# Machine-learning estimates for materials that may not exist (not simulated directly)

Crystal; Space group; Case; Functional; Remark; Result
ordered Cd0.25Zn0.75S; Pmn2_1; substitutional F on the S site (FS); an ML model of the study of a defect (r²SCAN, against HSE06's band edges); further charges may be stable; defect formation energy E_f (EF at midgap, most favorable chemical potentials) 0.9 eV
indium arsenide; P6_3mc; H at an interstitial site (H_{i}), optimal growth conditions for forming the defect; ML-r²SCAN with HSE06 band edges; further charges may be stable; defect formation energy with EF halfway between the VBM and CBM 1.5 eV
strontium metaantimonate; P-31m; substitutional Y on the Sr site (YSr), optimal growth conditions for forming the defect; ML-r²SCAN with HSE06 band edges; further charges may be stable; defect formation energy with EF halfway between the VBM and CBM -0.4 eV
calcium metasilicate; Pm-3m; substitutional P on the Si site (PSi); an ML model of the study of a defect (r²SCAN, against HSE06's band edges, with one trapped carrier's self-interaction removed); further charges may be stable; defect formation energy E_f (EF at midgap, most favorable chemical potentials) 1.8 eV
Na4Ga2S5; P21/c; S vacancy, in the growth that favours it most; ML-r²SCAN+rVV10 with HSE06 band edges; further charges may be stable; defect formation energy with EF halfway between the VBM and CBM 1.2 eV
ordered In0.5Al0.5N; Pmc2_1; H at an interstitial site (H_{i}), optimal growth conditions for forming the defect; ML-r²SCAN with HSE06 band edges; further charges may be stable; defect formation energy with EF halfway between the VBM and CBM 0.8 eV
cadmium silicon arsenide; I-42d; substitutional S on the As site (SAs); an ML model of the study of a defect (r²SCAN+rVV10, against HSE06's band edges); further charges may be stable; defect formation energy E_f (EF at midgap, most favorable chemical potentials) 1.1 eV
Ca3WO6; P21/c; W on Ca's site, in the growth that favours it most; ML-r²SCAN with HSE06 band edges; further charges may be stable; defect formation energy with EF halfway between the VBM and CBM -2.1 eV